Neural-network predictions (not simulated directly).

Task: estimate the ML-r²SCAN+rVV10 and r²SCAN result for orthorhombic GeSe (germanium selenide) [Cmc21].
Answer: m*_pol (electron) 0.28 m0

Q: What does ML-r²SCAN+rVV10 and r²SCAN give for trigonal Zn2Sb6Te4Se5S2 [P-3m1]?
A: The m*_pol (electron) is 0.23 m0.

Task: estimate the ML-r²SCAN result for Ba7Y6PaAlO20 [C2/m].
Answer: m*_pol (electron) 10 m0

Q: What does ML-r²SCAN give for monoclinic RbGeSbO5 [C2/c]?
A: The m*_pol (electron) is 0.5 m0.

Task: estimate the ML-r²SCAN result for hexagonal KPbClO6 [P6322].
Answer: m*_pol (electron) 1.6 m0

Task: estimate the ML-r²SCAN result for As2O2(O2) [P63].
Answer: m*_pol (electron) 2.4 m0

Task: estimate the ML-r²SCAN result for Sr2HfSnO6 [R-3m].
Answer: m*_pol (electron) 0.7 m0

Q: What does ML-r²SCAN give for tetragonal Sr4CaAu2Se8 [I4/mmm]?
A: The m*_pol (electron) is 0.4 m0.

Q: What does ML-r²SCAN give for cubic KZnF3 (potassium zinc fluoride) [Pm-3m]?
A: The m*_pol (electron) is 1.1 m0.

Q: What does ML-r²SCAN+rVV10 and r²SCAN give for tetragonal AgMgBeAlSe4 [I-4]?
A: The m*_pol (electron) is 0.22 m0.

Task: estimate the ML-r²SCAN+rVV10 and r²SCAN result for Ba2Ca2BiPSb [C2/c].
Answer: m*_pol (electron) 0.5 m0

Q: What does ML-r²SCAN+rVV10 and r²SCAN give for monoclinic AsSe (arsenic monoselenide) [Cm]?
A: The m*_pol (electron) is 0.4 m0.

Q: What does ML-r²SCAN+rVV10 and r²SCAN give for tetragonal Ba5Ga2Bi6Se15S2 [P-42m]?
A: The m*_pol (electron) is 0.36 m0.

Task: estimate the ML-r²SCAN+rVV10 and r²SCAN result for rhombohedral CdBi2Se2S2 [R-3m].
Answer: m*_pol (electron) 0.23 m0

Q: What does ML-r²SCAN+rVV10 and r²SCAN give for CdBeTe2 [P-4m2]?
A: The m*_pol (electron) is 0.32 m0.

Task: estimate the ML-r²SCAN+rVV10 and r²SCAN result for PrSCl [P4/nmm].
Answer: m*_pol (electron) 0.7 m0